- amorphous Ta46Zr26La17S11 oxide: ML-r2SCAN+rVV10 (remark: a learned potential made the glass) per-atom formation energy -3.23 eV per atom
- IrB₄(001) surface (P4₂/nmc): ML-r²SCAN surface energy 1.99 J m-2
- Sr₃P₄(100)/MgI₂(0001) heterointerface: ML-r2SCAN+rVV10 with HSE06 band edges hole barrier from Sr₃P₄ into MgI₂ 2.58 eV
- Mg2Co2Ni4Rh4O15 (R-3m): ML-r2SCAN+U and HSE06 clamped-ion dielectric permittivity ε(∞) 5.48
- Sr4ZnO5 (I-4): ML-r²SCAN mean κ_lat at room temperature with no phonon–isotope scattering (r2SCAN phonon BTE) 3.8 W/(m·K)
- Mo₃NaSe₃ (P6₃/m): ML-HSEsol predicted band gap 0.00 eV
- In3AsP2 (Cc), C on P's site: ML-r2SCAN+rVV10 with HSE06 band edges (remark: further charges may be stable) acceptor level (0/-) above E_v 0.01 eV
- ZnBaOSe (Cmcm): ML-r2SCAN+rVV10 effective mass (holes) 0.68 mₑ
- Mo₄Au₃O₁₆F (P1̄), F_O center: ML-HSE (remark: further charges may be stable) acceptor level (0/-) above E_v 2.98 eV
- Zr₅Ge₃–AlGaN₂(0001) interface: ML-r2SCAN with HSE06 band edges (remark: this method failed a lab check) Schottky barrier height for electrons 0.90 eV
- Be₈Zn₂STe₉ (Cm), Alᵢ center: an ML model of the study of a defect (r2SCAN+rVV10, against HSE06's band edges) (remark: further charges may be stable) energy of formation of the defect with the Fermi energy at the gap centre, in the growth limit that favours it 3.88 eV
- C12H13CdNO6S2 (P21), (100) surface, from the bulk band edges: ML-r2SCAN+rVV10 VBM depth below vacuum 5.80 eV